- junction between In0.4375Al0.3125Ga0.25P and InAlAs (In content 50%) grown on GaAs(001): ML-HSE06 + SOC (remark: this method failed a lab check) VBO (In0.4375Al0.3125Ga0.25P − In0.5Al0.5As) -0.5 eV
- amorphous Al57B33Si10 oxide: ML-r2SCAN+rVV10 (remark: a learned potential made the glass) elastic modulus 100 GPa
- a-HfO2-Ta2O5-SiO2-Al2O3 (molar ratio 69.7:9.1:16:5.1): ML-r2SCAN with HSE06's shift (remark: a learned potential made the glass; this method failed a lab check) predicted Tauc gap 5.1 eV
- monoclinic C7H5BrO2 [P21/c], C vacancy (V_C): ML-r2SCAN with HSE06 band edges (remark: further charges may be stable) transition level ε(0/−1) measured from the VBM 3.2 eV